Surrogate-model predictions

Task: estimate the ML-predicted DFT-r2SCAN result for migration of the Ni_N–V_N pair in WC-type TaN.
Answer: migration barrier 4.8 eV

Q: What does ML-DFT-r2SCAN give for Si_i migration in monoclinic ZrO2 (q = +2)?
A: The migration barrier is 2.45 eV.